## P63/mmc Ru(10-10) on Fd-3m C(111)
ML-r²SCAN+rVV10 results
minimum distance across the interface d<sub>min</sub>: 2.0 angstrom